{"formula": "strontium tungsten oxide", "sg": "Cmcm", "xc": "ML-DFT (r2SCAN)", "mean electron mass [m_e]": 0.91}